Q: What does ML-r2SCAN meta-GGA give for crystalline TiMn on amorphous Al2O3 with 7 O/nm² between them (remark: a learned potential made the glass)?
A: The work of separation W<sub>sep</sub> without relaxation is 2.67 J m-2.

Q: What does ML-r2SCAN meta-GGA give for Y3Cd on amorphous SiO2 (remark: a learned potential made the glass)?
A: The work of separation W<sub>sep</sub> without relaxation is 3.06 J m-2.